Rough figures, taken from calculations and perturbed at random

[approximate r2SCAN] zinc-blende ZnSe, Ru atom at an interstitial site with charge +2 (remark: The program warned of excitonic_instability at the lowest form or on the highest hop, so an electronic state may not be the lowest; At the highest saddle the closed shell isn't the lowest electronic state; If the spin changes on the way, to 2 unpaired electrons, the barrier in r2SCAN in the smaller cell could be as low as 1.50 eV; If the spin changes on the way, to 4 unpaired electrons, the barrier in r2SCAN could be as low as 1.34 eV): hopping barrier for long-range diffusion (in all three dimensions) = 1.84 eV
[approximate r2SCAN] Sc2O3 (space group Ia-3), interstitial Ge atom with charge +4, bixbyite: hopping barrier for long-range diffusion (in all three dimensions) = 1.51 eV
[approximate r2SCAN] β-Si3N4, Sn(i)(0): migration barrier (along [0 0 1]) = 0.11 eV
[approximate r2SCAN] La2O3 (space group P-3m1), La-site Al with an adjacent La vacancy in the -3 charge state, hexagonal (remark: The lowest form's or the saddle's largest moves, in the smaller cell and then in HSE06, add up to over 0.8 Å, so HSE06's value is less sure): energy barrier for diffusion (excluding formation) (within the (0 0 1) plane) = 1.48 eV